ML-r²SCAN predicts that Ag3Ge4B3O14 (space group Cc) has an electronic permittivity of 3.22. ML-HSE predicts that BaSrCu2S2F2 (space group P4mm) has an electronic permittivity of 4.63. ML-r²SCAN gives Li4BeN2 (space group R-3m) an electronic permittivity by r2SCAN of 3.93. ML-r²SCAN gives monoclinic Cr2CoCuO8 (space group C2/c, #15) an electronic permittivity by r2SCAN of 7.63. ML-HSE predicts that triclinic C16H14N4O4 (space group P-1, #2) has an electronic permittivity of 3.06. ML-r²SCAN and r²SCAN+rVV10 predicts that Mg2CdS3 (space group C2/m) has an electronic permittivity of 5.82. ML-HSE predicts that monoclinic FeN2O6 (space group C2/c, #15) has an electronic permittivity of 2.76. ML-r²SCAN gives Zr2TiGeO8 (space group I-4) an electronic permittivity of 5.05. ML-HSE06, on the structure from r²SCANh predicts that orthorhombic CdLi2P4O12 (space group Pnma, #62) has an electronic permittivity in HSE06 of 2.44. ML-r²SCAN predicts that monoclinic Ca3CsSbO6 (space group C2/c, #15) has an electronic permittivity of 3.37. ML-r²SCAN gives SrY2PdO5 (space group P4/mbm) an electronic permittivity of 4.96. ML-r²SCAN and HSE06 gives tetragonal Sc2GdO4Br (space group P4/mmm, #123) an electronic permittivity of 3.96. ML-r²SCAN predicts that monoclinic AlGaGeO5 (space group P21/c, #14) has an electronic permittivity by r2SCAN of 3.35. ML-HSE gives tetragonal FeCuLaSrO5 (space group P4mm, #99) an electronic permittivity of 4.87. ML-r²SCAN predicts that Li2MgTa2V2O8 (space group P2/m) has an electronic permittivity by r2SCAN of 6.27. ML-HSE gives orthorhombic K2AsO3F (space group Pnma, #62) an electronic permittivity of 2.23.